Machine-learning estimates (not first-principles results):

ML-r²SCAN run on TiCo2Ni2Ir (P4/nmm, #129) finished: bulk-to-shear modulus ratio = 2.1
ML-r²SCAN run on Ca2CrIr3S4 (P-4m2) finished: bulk-to-shear modulus ratio = 2.7
ML-r²SCAN run on La2ScCrO (P-4m2, #115) finished: bulk-to-shear modulus ratio = 1.8
ML-r²SCAN run on Sr6InHg2Ir6Au9 (Cm) finished: bulk-to-shear modulus ratio = 2.9